Rough figures, taken from calculations and perturbed at random

In2O3 (Ia-3), Ga interstitial with charge +3, bixbyite
functional: approximate r2SCAN
migration barrier (in all three dimensions): 1.36 eV

monoclinic HfO2, C_O substitutional defect as a nearest neighbour of an extra Li atom between lattice sites
functional: approximate HSE06
remark: C_O–Li_i(+5) may not be converged
+5/+1 thermodynamic level (from VBM): 2.59 eV

cuprite Cu2O, zinc substituting for copper next to a missing oxygen atom
functional: approximate HSE06
binding energy (positive if they attract) (between neutral defects): 0.23 eV

silicon, Ge_Si-Ni_i complex
functional: approximate HSE06
remark: Ge_Si–Ni_i(+1) is lower with its parts further apart
Fermi-level-dependent binding energy at the valence band's top: -0.43 eV